Surrogate-model predictions

Compound	Symmetry	System	Functional	Remark	Result
InP	-	W interstitial in the +6 charge state, zinc-blende	ML-r2SCAN	-	migration barrier 2.67 eV
monoclinic HfO2	-	complex of Lu substituting for Hf and an extra, interstitial O atom	estimated HSE06	-	neutral binding energy 1.04 eV
zinc-blende SiGe	F-43m	nearest-neighbour configuration of Ga substituting for Ge and B on the Ge sublattice, an ordered alloy	ML-HSE06	-	binding energy (positive if they attract) (Fermi level at the conduction band's bottom) -0.29 eV
anatase TiO2	I41/amd	Ga on Ti's site next to Ta on Ti's site	ML-estimated HSE06	-	stabilization energy of the pair in Ga_Ti(-1) + Ta_Ti(+1) → Ga_Ti–Ta_Ti(0) 0.13 eV
alpha-Al2O3	R-3c	nearest-neighbour pair of the Zr_Al substitutional defect and an interstitial Cr atom	estimated HSE06	shallow levels aren't counted	+2/+1 ionization level above the VBM 4.22 eV
MgO	Fm-3m	+1 state of interstitial Lu, rock-salt	ML-HSE06	-	migration barrier 1.38 eV
wurtzite GaN	-	C on N's site next to Y on Ga's site	ML-estimated HSE06	-	binding energy for E_F pinned at mid-gap -0.43 eV
4H-SiC	P63mc	vanadium interstitial next to a phosphorus dopant on a carbon site	ML-HSE06	-	pair binding energy for E_F = E_v + E_g/2 (> 0 is attractive) -0.17 eV
m-ZrO2	-	Re_Zr-Sr_Zr complex	ML-predicted HSE06	shallow levels aren't counted	0/-1 level below the conduction band minimum 2.01 eV
zinc-blende GaAs	-	Li_Ga substitution paired with a Li atom at an interstitial site	surrogate HSE06	-	pair binding energy for a Fermi level at mid-gap 0.97 eV
antiferrodistortive SrTiO3	-	Ca-on-Sr substitution directly beside Mn at a site normally held by Ti	ML-HSE06	-	binding energy of the pair in charge state +3 0.05 eV
zircon-type HfSiO4	-	one Cd atom in place of a host Si atom immediately neighbouring Ag occupying one Hf site	ML-estimated HSE06	-	energy lowering upon pairing, Ag_Hf(-3) + Cd_Si(-2) → Ag_Hf–Cd_Si(-5) -1.66 eV
zinc-blende CdTe	-	P_i carrying total charge +5	ML-estimated r2SCAN	-	kinetic barrier to long-range diffusion 1.75 eV
NiSi	Pnma	indium hopping via vacancies, orthorhombic, on Ni's site, paired with a vacancy of Ni	ML-estimated r2SCAN	-	diffusion barrier 2.6 eV
silicon	-	Mg on the Si sublattice adjacent to Ga on the Si sublattice	estimated HSE06	shallow levels aren't counted	0/-1 level, VBM-referenced 0.44 eV
HfZrO4	Pc	Na substituting for Hf next to a W atom occupying a Hf site, an ordered alloy	ML-estimated HSE06	-	binding energy with the Fermi level at mid-gap 1.31 eV